Surrogate-model predictions

At the estimated r2SCAN+rVV10 level, Im-3m Nb(110) on R-3c InF3(01-12) (remark: this method failed a lab check: work of separation) shows a work of separation of 2.4 J/m^2. According to estimated r2SCAN+rVV10, Ti(10-10) covered by V3Sb(110) has a work of separation of 5.08 J/m^2. At the estimated r2SCAN+rVV10 level, Al(001) on Pd2Si(11−21) (Fe2P structure) (remark: this method has passed no lab check, and failed one on pairs that react) shows a work of separation of 2.71 J/m^2. At the estimated r2SCAN+rVV10 level, KMgH3(100) covered by SrZnF4(001) shows a work of separation of 0.58 J/m^2. According to estimated r2SCAN+rVV10, Ac(111) covered by Mo3Te4(01-12) has a work of separation of 1.65 J/m^2. At the estimated r2SCAN+rVV10 level, Pm-3n Mo3Si(110) on Pbcn W2C(010) shows a work of separation of 5.74 J/m^2. According to estimated r2SCAN+rVV10, RbGeI3(110) covered by FeAs2(010) has a work of separation of 0.46 J/m^2. At the estimated r2SCAN+rVV10 level, Im-3m Nb(110) on Pm-3m LaSn3(111) shows a work of separation of 2.65 J/m^2. At the estimated r2SCAN+rVV10 level, AgAlS2(101) covered by Ni(110) (remark: this method failed a lab check: work of separation) shows a work of separation of 1.96 J/m^2. At the estimated r2SCAN+rVV10 level, GeS(100) covered by PdCoO2(01-15) (remark: this method failed a lab check: work of separation) shows a work of separation of 1.74 J/m^2. At the estimated r2SCAN+rVV10 level, KH(100) covered by Nb3Sn(100) (remark: this method failed a lab check: work of separation) shows a work of separation of 0.93 J/m^2. At the estimated r2SCAN+rVV10 level, YCo5(11-21) covered by FeAl3Si2(110) shows a work of separation of 4.14 J/m^2.